Surrogate-model predictions

yttrium oxyfluoride (YOF) (R-3m, rhombohedral), C interstitial migration, rhombohedral, net charge 0 | ML-DFT-r2SCAN | migration barrier: 1.46 eV
alpha-tin monoxide (P4/nmm, tetragonal), Sb–Hf complex (Sb_Sn–Hf_Sn) | estimated DFT-HSE06 | binding energy of the complex (neutral defects, isolated defects minus complex): 0.06 eV
polar orthorhombic hafnium oxide (Pca2_1, orthorhombic), Cr–F complex (Cr_i–F_O) | ML-predicted DFT-HSE06 (remark: shallow levels aren't counted) | E(2-/-) - E_VBM: 5.47 eV
bixbyite indium oxide (Ia-3, cubic), In–Cu complex (In_O–Cu_In) | ML-predicted DFT-HSE06 (remark: shallow levels aren't counted) | E(+/3+) - E_VBM: 1.63 eV
β-Si3N4 (P63/m), P on Si's site next to Se on N's site | surrogate DFT-HSE06 | binding energy of the complex ((P_Si-Se_N)^2+ from P_Si^+ + Se_N^+, isolated defects minus complex): -0.64 eV
monoclinic zirconia (P2_1/c, monoclinic), O–Sc complex (O_i–Sc_Zr) | ML-DFT-HSE06 | binding energy of the complex (neutral defects, isolated defects minus complex): 0.9 eV
Si2N2O (Cmc21), As on Si's site next to C on O's site | surrogate DFT-HSE06 (remark: shallow levels aren't counted) | E(0/+) - E_VBM: 1.62 eV
cadmium telluride (CdTe) (F-43m, cubic), Cr interstitial migration, zinc-blende, singly positive | ML-predicted DFT-r2SCAN | migration barrier: 0.49 eV